Output of a DFT surrogate for possibly hypothetical materials (not first-principles results):

- tetragonal NbP(001)/L12 VRh3(100): ML-r²SCAN+rVV10 (remark: this method failed a lab check) interfacial work of separation 5.3 J/m²
- orthorhombic Y3TaO7(110)/rhombohedral SrSn2As2(0001): ML-r²SCAN+rVV10 (remark: this method failed a lab check) interfacial work of separation 0.5 J/m²
- cubic SrMg(100)/tetragonal Ba2ZnN2(001): ML-r²SCAN+rVV10 (remark: this method failed a lab check) interfacial work of separation 1.2 J/m²
- orthorhombic BaCl2(001)/rhombohedral Bi2Te3(0001): ML-r²SCAN+rVV10 (remark: this method failed a lab check) interfacial work of separation 0.2 J/m²
- cubic TbHg(110)/cubic Cs2TeCl6(111): ML-r²SCAN+rVV10 (remark: this method failed a lab check) interfacial work of separation 1.2 J/m²
- cubic Yb(100)/D03 Fe3Al(100): ML-r²SCAN+rVV10 (remark: this method failed a lab check) interfacial work of separation 2.5 J/m²
- tetragonal ZrO2(001)/monoclinic As2Te3(001): ML-r²SCAN+rVV10 (remark: this method failed a lab check) interfacial work of separation 0.3 J/m²
- foordite SnNb2O6(001)/orthorhombic MoO3(100): ML-r²SCAN+rVV10 (remark: this method failed a lab check) interfacial work of separation 0.4 J/m²
- pyrochlore La2Sn2O7(100)/tetragonal ZrO2(001): ML-r²SCAN+rVV10 (remark: this method failed a lab check) interfacial work of separation 1.7 J/m²
- tetragonal Si3Ge(110) [diamond structure (100)]/hexagonal Mg(0001): ML-r²SCAN+rVV10 (remark: this method failed a lab check) interfacial work of separation 1.7 J/m²
- tetragonal PbTiO3(100)/tetragonal K2PdCl4(201): ML-r²SCAN+rVV10 (remark: this method failed a lab check) interfacial work of separation 0.4 J/m²
- Fm-3m K2Te(110) on I-4 ZnIn2Se4(100): ML-r²SCAN+rVV10 (remark: this method failed a lab check) interfacial work of separation 0.5 J/m²
- P42/nmc ZrO2(001) on R-3m RbDyO2(0001): ML-r²SCAN+rVV10 (remark: this method failed a lab check) interfacial work of separation 0.2 J/m²
- Im-3m K(111) on Fm-3m KCl(100): ML-r²SCAN+rVV10 (remark: this method failed a lab check) interfacial work of separation 0.1 J/m²
- cubic KTaO3(110)/hexagonal La(0001): ML-r²SCAN+rVV10 (remark: this method failed a lab check) interfacial work of separation 2.1 J/m²
- hexagonal PtSn(10-11)/trigonal Ge2Sb2Te5(0001): ML-r²SCAN+rVV10 (remark: this method failed a lab check) interfacial work of separation 1.0 J/m²